Estimates for ideal, clean interfaces

1. film of monoclinic Cu2GeSe3(010) on tetragonal ZnSiAs2(110): ML-predicted r²SCAN+rVV10 W_sep 1.51 J/m2
2. film of hexagonal Nd(0001) on monoclinic Ta2O5(100): ML-predicted r²SCAN+rVV10 (remark: this method failed a lab check: work of separation) W_sep 1.85 J/m2
3. Mg(0001) on LiCl(001) (rock salt structure): ML-predicted r²SCAN+rVV10 (remark: this method failed a lab check: a work of adhesion's change between two substrates) W_sep 0.19 J/m2
4. P21/m NbSe3(10-1) on P-6m2 MoP(10-10): ML-predicted r²SCAN+rVV10 W_sep 0.41 J/m2
5. film of cubic CoSi(100) on cubic LiI(110): ML-predicted r²SCAN+rVV10 (remark: this method failed a lab check: work of separation) W_sep 0.5 J/m2
6. film of orthorhombic CsS(011) on trigonal MgBe2N2(10-11): ML-predicted r²SCAN+rVV10 W_sep 0.26 J/m2
7. P6/mmm YCo5(0001) on Fm-3m PbSe(111): ML-predicted r²SCAN+rVV10 (remark: this method failed a lab check: work of separation) W_sep 1.74 J/m2
8. film of hexagonal TaS2(0001) on cubic CuS2(100): ML-predicted r²SCAN+rVV10 W_sep 0.35 J/m2